A fitted model's guesses for known or invented materials:

With ML-DFT (r2SCAN), we obtain for the (110) cubic CoGeNiPd surface [F-43m] an electron work function of 4.73 eV.